At the ML-r2SCAN+rVV10 with HSE06 band edges level, rhombohedral MgPdF₆(01-12)/hexagonal ZnO(11-20) shows a VBM of MgPdF₆ relative to ZnO of -2.66 eV.
According to ML-r2SCAN+rVV10 with HSE06 band edges, benitoite-type BaTiSi₃O₉(0001)/tetragonal BaSrTi₂O₆(100) [perovskite (110)] has a VBM of BaTiSi₃O₉ relative to BaSrTi₂O₆ of -0.56 eV.